VMn4Ga [C2/m] / ML-r²SCAN / highest plasma frequency 3.86 eV
MgNiRhRe2 [I-4m2] / ML-r²SCAN / highest plasma frequency 5.32 eV
Sr9Zn6SbPt12 [C2/m] / ML-r2SCAN+rVV10 / highest plasma frequency 3.39 eV
Ni2CuGa [P4/mmm] / ML-r²SCAN / highest plasma frequency 4.73 eV
Ir5Ga2Si [Pbam] / ML-r²SCAN / highest plasma frequency 3.32 eV
Ti7In2AuC3 [P-1] / ML-r²SCAN / highest plasma frequency 3.04 eV
NbRhNi14 [P4/mmm] / ML-r²SCAN / highest plasma frequency 3.58 eV
ErFeGe2 [Cmcm] / ML-r²SCAN / highest plasma frequency 3.66 eV
Pd6IrGe2 [P4_2/mnm] / ML-r²SCAN / highest plasma frequency 3.72 eV
TbPuBi4As7S [R3m] / ML-r2SCAN+rVV10 / highest plasma frequency 1.73 eV
AlVSc3 [P6_3/mmc] / ML-r²SCAN / highest plasma frequency 2.19 eV
Np3Pd2Ga7 [Cmmm] / ML-r²SCAN / highest plasma frequency 3.35 eV
MoIrGe [P-62m] / ML-r²SCAN / highest plasma frequency 2.27 eV
Mg15Cr7Si21SbAu6 [Cm] / ML-r²SCAN / highest plasma frequency 2.86 eV
Y4V2In5 [P2/m] / ML-r²SCAN / highest plasma frequency 3.40 eV
Sc6Nb3Al2V6Sn4 [C2/m] / ML-r²SCAN / highest plasma frequency 1.73 eV
V4MnIr5 [P4/mmm] / ML-r²SCAN / highest plasma frequency 5.79 eV
TiZr2Rh2PdAl3 [P4mm] / ML-r²SCAN / highest plasma frequency 3.47 eV
MgTi2Pd9 [P4/mmm] / ML-r²SCAN / highest plasma frequency 3.84 eV
RhMo5Au6 [Immm] / ML-r²SCAN / highest plasma frequency 4.27 eV
holmium digallide [P6/mmm] / ML-r²SCAN / highest plasma frequency 5.26 eV
Ca2Pt4In3As [P-4m2] / ML-r²SCAN / highest plasma frequency 4.16 eV
ScTi2Mn7Al8 [Imma] / ML-r²SCAN / highest plasma frequency 2.03 eV
Mg2Cu2Ga [Immm] / ML-r²SCAN / highest plasma frequency 8.05 eV
Hf6C2PSe3 [C2/m] / ML-r²SCAN / highest plasma frequency 4.36 eV
La2Rh2AsP [P-6m2] / ML-r²SCAN / highest plasma frequency 4.41 eV
Zn2PdScCu2In2 [P-4m2] / ML-r²SCAN / highest plasma frequency 5.46 eV
SrRhSi2 [P2_1/m] / ML-r²SCAN / highest plasma frequency 4.06 eV
LaTbAl3Te3 [P6/mmm] / ML-r2SCAN+rVV10 / highest plasma frequency 4.10 eV
RhTe5 [Cmmm] / ML-r²SCAN / highest plasma frequency 6.51 eV
Ta2CSeS [P3m1] / ML-r2SCAN+rVV10 / highest plasma frequency 4.07 eV
Ba3Sr8Hf3Zn3Sb6As9 [R3m] / ML-r2SCAN+rVV10 / highest plasma frequency 2.24 eV